Estimated by a model fitted to DFT

Crystal  Symmetry  System  Theory  Result
β-gallium oxide  No. 12  C on the Ga site neighboring Zn on the Ga site  estimated hybrid DFT (HSE06)  binding energy E_b (positive means attraction) for (C_Ga–Zn_Ga)¹⁺ formed from C_Ga¹⁺ + Zn_Ga⁰ 0.84 eV
bixbyite indium oxide  No. 206  C on the In site neighboring Cl on the O site  ML-estimated hybrid DFT (HSE06)  binding energy E_b (positive means attraction) for neutral defects 0.87 eV
zircon (ZrSiO₄)  -  Sc on the Si site neighboring Zn on the Si site  ML-hybrid DFT (HSE06)  binding energy E_b (positive means attraction) for (Sc_Si–Zn_Si)²⁺ formed from Sc_Si¹⁺ + Zn_Si¹⁺ 0.38 eV
wurtzite aluminum nitride  No. 186  Hf on the Al site neighboring I on the N site  ML-predicted hybrid DFT (HSE06)  binding energy E_b (positive means attraction) for (Hf_Al–I_N)³⁺ formed from Hf_Al¹⁺ + I_N²⁺ -1.07 eV
zinc-blende indium phosphide  No. 216  F on the P site neighboring interstitial Li  surrogate hybrid DFT (HSE06)  binding energy E_b (positive means attraction) for (F_P–Liᵢ)⁰ formed from F_P⁰ + Liᵢ¹⁺ + e⁻ 0.52 eV
MgO  Fm-3m  Al on Mg's site next to interstitial Cl  ML-hybrid DFT (HSE06)  binding energy E_b (positive means attraction) for (Al_Mg–Clᵢ)²⁺ formed from Al_Mg¹⁺ + Clᵢ¹⁺ -0.23 eV
monoclinic zirconia  -  interstitial Fe neighboring interstitial O  estimated hybrid DFT (HSE06)  binding energy E_b (positive means attraction) for Fermi level at the host's own trapped hole's level -1.12 eV
alpha-gallium nitride  -  interstitial C neighboring interstitial N  surrogate hybrid DFT (HSE06)  binding energy E_b (positive means attraction) for (Cᵢ–Nᵢ)¹⁻ formed from Cᵢ⁰ + Nᵢ¹⁻ 2.02 eV
alpha-SnO  P4/nmm  Cu on Sn's site next to Li on Sn's site  ML-predicted hybrid DFT (HSE06)  binding energy E_b (positive means attraction) for (Cu_Sn–Li_Sn)¹⁻ formed from Cu_Sn⁰ + Li_Sn¹⁻ 0.18 eV
alpha-Al2O3  R-3c  Ca on Al's site next to In on Al's site  surrogate hybrid DFT (HSE06)  binding energy E_b (positive means attraction) for (Ca_Al–In_Al)³⁻ formed from Ca_Al¹⁻ + In_Al²⁻ -0.46 eV
zinc-blende gallium phosphide  -  Ge on the Ga site neighboring interstitial H  estimated hybrid DFT (HSE06)  binding energy E_b (positive means attraction) for (Ge_Ga–Hᵢ)⁰ formed from Ge_Ga¹⁺ + Hᵢ¹⁻ 0.84 eV
CuAu-I ordered InGaAs₂  No. 115  Re on the In site neighboring Re on the In site, chemically ordered alloy  estimated hybrid DFT (HSE06)  binding energy E_b (positive means attraction) for (Re_In–Re_In)²⁺ formed from Re_In¹⁺ + Re_In¹⁺ 0.06 eV
baddeleyite-type hafnium oxide  -  Fe on the Hf site neighboring Mg on the Hf site  surrogate hybrid DFT (HSE06)  binding energy E_b (positive means attraction) for (Fe_Hf–Mg_Hf)³⁻ formed from Fe_Hf¹⁻ + Mg_Hf²⁻ -0.27 eV
alpha-quartz germanium dioxide  No. 152  Cu on the Ge site neighboring F on the O site  ML-predicted hybrid DFT (HSE06)  binding energy E_b (positive means attraction) for n-type limit, E_F = E_c 1.22 eV
hafnon (hafnium silicate)  -  Fe on the Si site neighboring a Si vacancy defect  surrogate hybrid DFT (HSE06)  binding energy E_b (positive means attraction) for p-type limit, E_F = E_v -0.06 eV
zinc-blende GaAs  F-43m  La on Ga's site next to a vacancy of Ga  ML-hybrid DFT (HSE06)  binding energy E_b (positive means attraction) for p-type limit, E_F = E_v 0.66 eV
4H-silicon carbide  -  N on the C site neighboring Zn on the Si site  ML-estimated hybrid DFT (HSE06)  binding energy E_b (positive means attraction) for E_F = E_v + E_g/2 1.81 eV
diamond cubic silicon  No. 227  Zn at a substitutional site neighboring interstitial Cl  estimated hybrid DFT (HSE06)  binding energy E_b (positive means attraction) for (Zn_Si–Clᵢ)⁰ formed from Zn_Si¹⁻ + Clᵢ¹⁺ 1.36 eV
disilicon dinitride oxide  No. 36  Lu on the Si site neighboring P on the Si site  ML-hybrid DFT (HSE06)  binding energy E_b (positive means attraction) for (Lu_Si–P_Si)²⁻ formed from Lu_Si¹⁻ + P_Si¹⁻ 0.09 eV
cubic Y2O3  Ia-3  Se on O's site next to Ti on Y's site  surrogate hybrid DFT (HSE06)  binding energy E_b (positive means attraction) for (Se_O–Ti_Y)³⁺ formed from Se_O²⁺ + Ti_Y¹⁺ 0.54 eV
zinc-blende gallium antimonide  No. 216  N on the Sb site neighboring Te on the Sb site  ML-predicted hybrid DFT (HSE06)  binding energy E_b (positive means attraction) for n-type limit, E_F = E_c 0.16 eV
C  Fd-3m  Co on C's site next to interstitial K  ML-hybrid DFT (HSE06)  binding energy E_b (positive means attraction) for neutral defects 4.08 eV
A-lanthanum oxide  -  Mg on the La site neighboring interstitial Fe  ML-predicted hybrid DFT (HSE06)  binding energy E_b (positive means attraction) for (Mg_La–Feᵢ)²⁺ formed from Mg_La¹⁻ + Feᵢ³⁺ 1.3 eV
zinc-blende aluminum arsenide  -  C on the As site neighboring Sb on the Al site  surrogate hybrid DFT (HSE06)  binding energy E_b (positive means attraction) for n-type limit, E_F = E_c 0.38 eV